## Cu3Lu3Sb2 (Pmmm)
ML-DFT (r2SCAN) results
formation enthalpy with spin-orbit coupling: -0.54 eV/atom

## K2Tb2Bi2Se (I4/mmm)
ML-r2SCAN+rVV10 results
formation enthalpy with spin-orbit coupling: -1.15 eV/atom

## HfPaTe$_4$ (P4/nbm)
ML-DFT (r2SCAN) results
formation enthalpy with spin-orbit coupling: -0.92 eV/atom

## Y$_2$RaH$_8$ (Immm)
ML-DFT (r2SCAN) results
formation enthalpy with spin-orbit coupling: -0.62 eV/atom

## K2SrCdP2 (Pmc21)
ML-r2SCAN+rVV10 results
formation enthalpy with spin-orbit coupling: -0.74 eV/atom

## Cs$_4$U$_3$O$_{16}$V$_2$ (P1)
ML-DFT (r2SCAN) results
formation enthalpy with spin-orbit coupling: -2.97 eV/atom

## ZnAgPt$_2$ (P4/mmm)
ML-DFT (r2SCAN) results
formation enthalpy with spin-orbit coupling: -0.29 eV/atom

## Ba6Sb2SSe (P21/c)
ML-r2SCAN+rVV10 results
formation enthalpy with spin-orbit coupling: -1.56 eV/atom

## K2SrThO4 (P2/m)
ML-DFT (r2SCAN) results
formation enthalpy with spin-orbit coupling: -2.86 eV/atom

## MgSnZn4 (P6/mmm)
ML-DFT (r2SCAN) results
formation enthalpy with spin-orbit coupling: 0.01 eV/atom

## BeCu7Pt7 (P2/m)
ML-DFT (r2SCAN) results
formation enthalpy with spin-orbit coupling: -0.22 eV/atom

## Cu$_3$TeO$_3$I$_3$ (P$\bar{1}$)
ML-r2SCAN+U results
formation enthalpy with spin-orbit coupling: -0.54 eV/atom